Estimates, from a fitted model

# ML-estimated characteristic Debye temperature [K]; ML-estimated highest optical mode frequency [cm⁻¹]; ML-estimated enthalpy of formation from the elements [eV/at.]
BaRh₂Sb₂ = 209 221 -0.77
CuTe0.85Se0.15 = 188 215 -0.14
NaAl₀.₉₉Ga₀.₀₁Si = 376 397 -0.19
Sn0.2Pt0.8 = 227 181 -0.34
LuIrNi₄ = 341 312 -0.38
Ba5Bi5Ga4 = 154 182 -0.76
Na4Sr6Mg2Sn5 = 225 234 -0.55
Hf₄Ti₀.₈₅Cr₀.₁₅CN₄ = 495 656 -1.73